# Predictions of a model fitted to DFT for real and hypothetical materials

formula; space group; case; functional; remark; result
NiMnO3; R-3; -; ML-DFT (r2SCAN); -; estimated electronic band gap 1.66 eV
LaB6 contact to β-Ga2O3(100); -; -; ML-r2SCAN with HSE06 band edges; this method failed a lab check; n-type Schottky barrier 0.17 eV
Al3Sc on amorphous Al2O3; -; -; ML-DFT (r2SCAN); "a learned potential made the glass; this method failed a lab check"; gate electrode EWF 3.69 eV
In; P63/mmc; dilute Sr solute; ML-DFT (r2SCAN); -; enthalpy of solution from the pure element -1.19 eV
W(110) on a La2O3(0001) substrate; -; -; ML-r2SCAN+rVV10 with HSE06 band edges; -; n-type Schottky barrier 1.45 eV
non-crystalline indium tin gallium oxide (Sn/(In+Sn+Ga) = 0.38, Ga/(In+Sn+Ga) = 0.1); -; -; ML-DFT (r2SCAN); a learned potential made the glass; ε_s 15.3
Sr7CaHf8O24; C2/c; interstitial Hf; ML-r2SCAN with HSE06 band edges; further charges may be stable; donor level (+1/0) above E_v 5.14 eV
Hf2N2S; P-3m1; chlorine atom occupying a sulfur lattice site; ML-hybrid DFT (HSE06); further charges may be stable; donor level (+1/0) above E_v 1.74 eV
Li4Sc8Ge3Se9S3; P21; -; ML-r2SCAN+rVV10; -; bulk modulus B 64 GPa
non-crystalline Ge0.53Ta0.47O2.23; -; -; ML-r2SCAN+rVV10; a learned potential made the glass; ΔE_f -2.38 eV atom⁻¹
MgNb3; Pmmn; (121)-oriented surface; ML-DFT (r2SCAN); -; workfunction 4.21 eV
Co2PtSi4; R-3m; -; ML-DFT (r2SCAN); -; ΔE_f -0.42 eV atom⁻¹
La2InAlO6; P21/c; (110) surface; ML-DFT (r2SCAN); -; IP 5.75 eV
TaPd3; Pm-3m; -; ML-DFT (r2SCAN); -; ω_p 4.32 eV
amorphous In22Te69Se9; -; -; ML-r2SCAN+rVV10; a learned potential made the glass; Young's modulus of elasticity 22.6 GPa
SrCeGe2O7; C2; (10-1)-oriented surface; ML-DFT (r2SCAN); -; surface formation energy 1.01 J/m²
RbTlSe4; Cm; -; ML-DFT-PBEsol; -; ΔE_f -0.42 eV atom⁻¹
NiPt(CN)6; Fm-3m; (331) surface, from the bulk band edges; ML-DFT (r2SCAN); -; IP 7.85 eV
Mg3Ta3CuSb9O24; C2; -; ML-HSE06 with spin-orbit coupling; -; estimated electronic band gap 1.73 eV
interface of GaAs with GaAsP (P fraction 0.6875), (001) orientation, at the in-plane lattice constant of Al0.375Ga0.625P; -; -; ML-HSE06 + spin-orbit coupling; this method failed a lab check; ΔE_c (GaAs0.3125P0.6875 relative to GaAs) 0.09 eV
C13H15N3S; Cc; -; ML-DFT (r2SCAN); -; Tr(κ_L)/3 of the isotopically pure material at 300 K (BTE, r2SCAN functional) 1.23 W/m·K
FeCo7Si16; Fm-3m; -; ML-DFT (r2SCAN); -; ω_p 5.16 eV
SrLaAsSe; R3m; magnesium atom occupying a lanthanum lattice site, Δμ at the growth limit of lowest defect ΔH_f; ML-r2SCAN+rVV10 with HSE06 band edges; further charges may be stable; formation energy with the Fermi level at midgap 1.19 eV
Zn2Si5Ag2Pd10Pt; Amm2; -; ML-r2SCAN, quasi-harmonic to first order; -; mean linear thermal expansion coefficient at 300 K from r2SCAN 13.3 10⁻⁶/K
Zr2Mg3; Fdd2; (120)-oriented surface; ML-r2SCAN+rVV10; -; workfunction 3.80 eV
ScInIrO6; P321; (10-10) surface, from the bulk band edges; ML-DFT (r2SCAN); -; IP 6.58 eV
amorphous SiO2/HfO2 stack with an oxide layer whose cations are 75% polonium and 25% phosphorus; -; -; ML-DFT (r2SCAN); "a learned potential made the glass; this method failed a lab check; the HfO2 is largely crystalline"; threshold-voltage change (ΔV_TH) -0.980 V
CaSe; P63mc; -; ML-HSE06, on the structure from r2SCAN+rVV10; -; ion-clamped dielectric constant from the HSE06 hybrid functional 3.66
Sr3W2O9; C2/c; hydrogen in an interstitial position; ML-r2SCAN with HSE06 band edges; further charges may be stable; donor level (+1/0) above E_v 3.72 eV
Mn2HgGe7Se5S8; I4mm; Mg on Ge's site; ML-r2SCAN with HSE06 band edges; further charges may be stable; acceptor level (0/-1) above E_v 1.05 eV
Ca(111) on CdF2(110) (fluorite structure); -; -; ML-r2SCAN+rVV10; this method failed a lab check; work of separation 2.98 J/m²
non-crystalline La0.61Si0.39O1.7; -; -; ML-DFT (r2SCAN); a learned potential made the glass; estimated gap with tail states 4.41 eV